Properties predicted by machine learning for known or invented materials

ML-r2SCAN+rVV10 run on Mn₃CaTe₄ (Cmmm, no. 65) finished: effective mass of a hole (m*_h) = 0.37 m0
ML-r2SCAN+rVV10 with HSE06 band edges run on F-43m GaP(100) on Pm-3m BaSnO3(110) finished: valence band offset (GaP relative to BaSnO₃) = 2.59 eV
ML-HSE06 run on C13H10ClNO3S (P-1) finished: estimated VBM–CBM gap = 3.96 eV
ML-r2SCAN run on RaSb₈ (P1̄, no. 2) finished: shear modulus G = 13.4 GPa
ML-DD-r2SCANH run on Sn₂Ca₃Na₄N₆ (C2/m, no. 12) finished: estimated VBM–CBM gap = 2.42 eV
ML-r2SCAN run on Nb₆C₅ (C2/m, no. 12) finished: plasma energy ħω_p = 3.84 eV
ML-PBEsol run on Ga₆Al₃Fe₂₀ (Fm3̄m, no. 225), (100) surface plane finished: surface energy σ = 2.37 J/m2
ML-r2SCAN run on In₄Ag₅Tl₂ (Fmmm, no. 69) finished: bulk elastic modulus = 55 GPa
ML-r2SCAN run on amorphous AlLaSrSiOx (Al:La:Sr:Si = 54:29:9:8) (remark: a learned potential made the glass) finished: estimated band gap (tail states included) = 4.16 eV
ML-HSE06 run on TlMg₂F₆ (Cm, no. 8) finished: ε_∞ = 2.41
ML-r2SCAN run on CZnPt2 (I4/mmm) finished: estimated VBM–CBM gap = 0.00 eV
ML-r2SCAN+rVV10 run on amorphous tin gallium oxide (Ga/(Sn+Ga) = 0.1) (remark: a learned potential made the glass) finished: formation energy per atom = -1.75 eV/atom